Estimated by a model fitted to DFT

hexagonal Ta2GaC(0001)/B1 NaI(100) | estimated r2SCAN+rVV10 (remark: this method failed a lab check: work of separation) | work of separation 0.58 J/m²
hexagonal VB2(10-11)/hexagonal LaCu2(10-11) | estimated r2SCAN+rVV10 | work of separation 3.13 J/m²
cubic HfN(100)/L10 NbIr(101) | estimated r2SCAN+rVV10 | work of separation 3.06 J/m²
tetragonal Zr5Te4(110)/cubic Ir(100) | estimated r2SCAN+rVV10 | work of separation 2.91 J/m²
trigonal SiTe2(01-11)/rhombohedral HgIn(01-12) | estimated r2SCAN+rVV10 | work of separation 0.57 J/m²
β-Ta2N(11-2-1)/cubic CoGa(110) | estimated r2SCAN+rVV10 | work of separation 3.49 J/m²
interface between Y(0001) and ScB2(10−11) | estimated r2SCAN+rVV10 (remark: this method has passed no lab check, and failed one on pairs that react) | work of separation 2.68 J/m²
interface between Cu3Au(111) and CoSi(110) | estimated r2SCAN+rVV10 (remark: this method has passed no lab check, and failed one on pairs that react) | work of separation 2.72 J/m²